Surrogate-model predictions

| Compound | Case | Method | Remark | Transition level ε(-/2-) measured down from the CBM [eV] |
|---|---|---|---|---|
| corundum (Al$_{2}$O$_{3}$) | Fe-Fe pair (Fe$_{\mathrm{Al}}$–Fe$_{\mathrm{Al}}$) | ML-predicted HSE06 hybrid DFT | shallow levels aren't counted | 3.34 |